Surrogate-model predictions for real and hypothetical materials (not first-principles results):

| Crystal | Theory | Remark | n-type Schottky barrier height [eV] |
|---|---|---|---|
| monolayer PdSe2/Al(100) interface | ML-r²SCAN+rVV10 with HSE06 band edges | this method failed a lab check | 1.07 |
| monolayer PbI2/AuAl2(111) interface | ML-r²SCAN+rVV10 with HSE06 band edges | this method failed a lab check | -0.15 |
| monolayer Bi2Se3/TiSe2 interface | ML-r²SCAN+rVV10 with HSE06 band edges | this method failed a lab check | 0.00 |
| monolayer MoSi2N4/Sc(0001) interface | ML-r²SCAN+rVV10 with HSE06 band edges | this method failed a lab check | -0.17 |
| monolayer SnS2 on Ni(111) | ML-r²SCAN+rVV10 with HSE06 band edges | this method failed a lab check | 0.33 |
| monolayer GaS/MoSi2(110) interface | ML-r²SCAN+rVV10 with HSE06 band edges | this method failed a lab check | 0.54 |
| monolayer MoSSe (S side down) on CoSi2(110) | ML-r²SCAN+rVV10 with HSE06 band edges | this method failed a lab check | 0.50 |
| monolayer BiOBr on Pt(110) | ML-r²SCAN+rVV10 with HSE06 band edges | this method failed a lab check | -0.24 |
| monolayer TiS3/Cu(100) interface | ML-r²SCAN+rVV10 with HSE06 band edges | this method failed a lab check | 0.20 |
| monolayer PtTe2/Au(110) interface | ML-r²SCAN+rVV10 with HSE06 band edges | this method failed a lab check | 0.74 |
| monolayer PdS2/Mg(0001) interface | ML-r²SCAN+rVV10 with HSE06 band edges | this method failed a lab check | 0.75 |
| monolayer Bi2Te3/Fe(110) interface | ML-r²SCAN+rVV10 with HSE06 band edges | this method failed a lab check | -0.71 |
| monolayer WSi2N4 on HfN(100) | ML-r²SCAN+rVV10 with HSE06 band edges | this method failed a lab check | -0.02 |
| monolayer WSi2N4 on Ni(100) | ML-r²SCAN+rVV10 with HSE06 band edges | this method failed a lab check | 0.42 |
| monolayer Bi2Se3/Zn(0001) interface | ML-r²SCAN+rVV10 with HSE06 band edges | this method failed a lab check | -0.78 |
| monolayer MoSSe (S side down)/Ti(11-20) interface | ML-r²SCAN+rVV10 with HSE06 band edges | this method failed a lab check | 1.09 |